Surrogate-model predictions

Mn diffusing interstitially in diamond-cubic carbon (+2 charge state) was studied in estimated r²SCAN, where its migration barrier equals 2.04 eV. Within ML-estimated HSE06, a Sc–S defect pair (Sc_Si–S_N) in beta-trisilicon tetranitride (remark: shallow levels aren't counted) is found to have a (0/−2) defect level above the top of the valence band of 5.05 eV. A vacancy of In next to interstitial O in InGaZnO4 (space group P2/m) (an ordered alloy) was studied in surrogate HSE06 (remark: shallow levels aren't counted), where its (−1/−2) defect level above the top of the valence band equals 1.76 eV. Within estimated HSE06, a F–In defect pair (F_i–In_Al) in theta-aluminium oxide is found to have a pair binding energy for In_Al^× + F_i^× -> (In_Al–F_i)^× (energy cost of separating the pair) of 0.22 eV. Vacancy-mediated F diffusion on the W sublattice in bcc wolfram was studied in ML-estimated r²SCAN, where its migration barrier equals 1.61 eV. A Na–N defect pair (Na_i–N_i) in diamond cubic elemental silicon (space group Fd-3m) was studied in ML-estimated HSE06, where its pair binding energy for N_i^× + Na_i^• -> (N_i–Na_i)^• (energy cost of separating the pair) equals 0.6 eV. Ag on Ga's site next to C on N's site in wurtzite GaN (space group P63mc) was studied in estimated HSE06, where its pair binding energy for Ag_Ga^• + C_N^× -> (Ag_Ga–C_N)^• (energy cost of separating the pair) equals 2.45 eV. H on C's site next to vanadium (V, which isn't a vacancy) on Si's site in 4H-SiC (space group P63mc) was studied in ML-estimated HSE06, where its pair binding energy for EF at the VBM (energy cost of separating the pair) equals 0.26 eV.